Surrogate-model predictions

| Compound | Symmetry | System | Method | Result |
|---|---|---|---|---|
| 4H-SiC | P63mc | nearest-neighbor pair of a S_C substitution and palladium on the silicon site | ML-HSE06 | binding energy (positive if they attract) (Pd_Si(-2) + S_C(+2) → Pd_Si–S_C(0)) 2.77 eV |
| HfO2 | Pca21 | complex of substitutional Mo on the Hf sublattice and Ni at a Hf site | estimated HSE06 | binding energy (attraction positive) for Mo_Hf(+2) + Ni_Hf(0) → Mo_Hf–Ni_Hf(+2) 0.29 eV |